The ML-estimated C_11 of Sm3Fe5O12, for what it's worth, is 249 GPa.
The room-temperature ML-estimated average volume per atom of Si4H12FeN18O4 comes to 10.64 Å³.
Room-temperature ML-estimated enthalpy of formation from the elements of Cl4PtRb2: -1.65 eV/atom
If I recall correctly, NaPSe2 has an ML-estimated band-gap energy of 1.7 electronvolts.
The room-temperature ML-estimated static dielectric constant in Ba3PrNb3O12 is 34.6.
Re: ML-estimated fusion temperature of CoAl2
It's 1537 K.
Typical value at room temperature, ML-estimated work function of TbCuNi: 3.11 electron-volts
It is known that Mo3AlCN has an ML-estimated Debye temperature Θ_D of 640 kelvins.